# Approximate values from a learned model for possibly hypothetical materials (not first-principles results)

When AgAlS2(110) covered by hexagonal CdS(11-20) is calculated with ML-r2SCAN+rVV10 with HSE06 band edges, the Ev(film) - Ev(substrate) is -0.17 eV.